Machine-learning estimates, not calculations

Within ML-predicted r²SCAN, Mn migration by the interstitial mechanism in Ga2O3 (space group C2/m) (β-phase, charge 0) is found to have a migration barrier of 0.09 eV.